Estimates, from a fitted model

Each compound, then its ML-estimated energy gap [eV]
V0.95Ta0.05N2: 1.0
SmEu0.1Tm0.9O3: 4.2
Nd4Mn(SbS5)2: 1.4
Bi0.75Sb0.25SeI: 1.4
Fm-3m (NH4)2SnBr6: 2.8
K4GaSbO6 (C2/c, #15): 3.8
SnF0.2I3.8: 2.2
Rb2.19K0.81Tb2DyTe6: 2.1
As2BMgO8Rb: 5.2
BaH2C4N2O2: 3.5
ZrTl4Te4 (P-1, #2): 0.9
BaNa2ScPO6: 5.6
Ba1.7214Sr0.0906H2.618Cl: 3.2
CsZnAsS3: 2.7
Cs2AgBiBr2.53I3.47: 2.1
LaTaS2Br: 0.64
In1.85Ga0.15HgO4: 2.6
ordered SiSe0.5S1.5: 3.0
Y6Zn3Se2O16: 4.3
NaTi2BiSe0.02O5.98: 3.3
Sr2B6H4O13: 6.7
CuHgSO: 1.2
SbSCl: 2.3
Sr2SiO2S2: 4.4